HgMnAsF(1 0 0) surface (P4/nmm); ML-r2SCAN; surface energy γ 0.42 J/m²
AcZnO (R-3m), (10-14) surface; ML-r2SCAN; surface energy γ 0.69 J/m²